Machine-learning estimates for materials that may not exist (not first-principles results).

SrTiO₃/AgTaO₃ heterojunction grown on Ba₀.₅Ca₀.₅HfO₃(001)
functional: an ML model of a dielectric-dependent hybrid+SOC
remark: this method failed a lab check
VBO (first layer − the second layer): -0.10 eV

β-(Al₀.₇₅Ga₀.₂₅)₂O₃/β-(Al₀.₃₇₅Ga₀.₆₂₅)₂O₃ heterojunction grown on β-Ga₂O₃(2̄01)
functional: an ML model of a dielectric-dependent hybrid+SOC
remark: this method failed a lab check
VBO (first layer − the second layer): -0.25 eV